Machine-learning estimates, not calculations

With ML-estimated r²SCAN+rVV10, we obtain for the Ba$_{2}$ZrO$_{4}$(001) (I4/mmm)/lead titanate (100) (P4mm) interface a work of separation of 1.2 J m⁻².

With ML-estimated r²SCAN+rVV10, we obtain for the ThNi$_{2}$(0001) (P6/mmm)/germanium telluride (100) (Fm-3m) interface (remark: this method failed a lab check: work of separation) a work of separation of 2.8 J m⁻².

Calculations on the ScPt$_{3}$(100) (Pm-3m)/neodymium scandate (101) (Pnma) interface with ML-estimated r²SCAN+rVV10 (remark: this method failed a lab check: work of separation) yield a work of separation of 2.3 J m⁻².

Calculations on the Cr$_{5}$B$_{3}$(001) (I4/mcm)/SrPd$_{2}$(100) (Fd-3m) interface with ML-estimated r²SCAN+rVV10 yield a work of separation of 3.3 J m⁻².

Calculations on the boron nitride (0001) (P6$_{3}$/mmc)/barium hexafluorostannate (11-20) (R-3) interface with ML-estimated r²SCAN+rVV10 yield a work of separation of 0.3 J m⁻².

With ML-estimated r²SCAN+rVV10, we obtain for P4/mmm MnPd(110) on P6/mmm ZrB2(11-20) a work of separation of 3.5 J m⁻².

With ML-estimated r²SCAN+rVV10, we obtain for the gadolinium titanate (110) (Fd-3m)/Sr$_{3}$GeO(100) (Pnma) interface a work of separation of 1.4 J m⁻².

Calculations on Pnma SrRuO3(010) on P-4m2 Ga2AsP(001) [zincblende (100)] with ML-estimated r²SCAN+rVV10 (remark: this method failed a lab check: work of separation) yield a work of separation of 2.1 J m⁻².